Within ML-r2SCAN+rVV10, CsCl-type YAg(100) on top of hexagonal beryllium(10-10) is found to have a work function difference (YAg minus Be) of -1.30 eV.